Surrogate-model predictions

{"formula": "HfO2", "sg": "Pca21", "case": "interstitial O next to interstitial vanadium (V, which isn't a vacancy)", "xc": "ML-HSE", "remark": "shallow levels aren't counted", "(4-/5-) transition level above the valence band [eV]": 5.89}